iron oxide FeO2 in Pnnm by ML-r2SCAN => Im ε_inter at ħω = 3 eV 7.7